Surrogate-model predictions.

When the δ-NbN(100)/rhombohedral Bi2Se3(0001) interface is calculated with ML-r2SCAN+rVV10 with HSE06 band edges (remark: this method failed a lab check), the Schottky barrier Φ_n is -1.01 eV.
When ReY on top of amorphous HfO2 is calculated with ML-DFT (r2SCAN) (remark: a learned potential made the glass; this method failed a lab check), the EWF is 3.29 eV.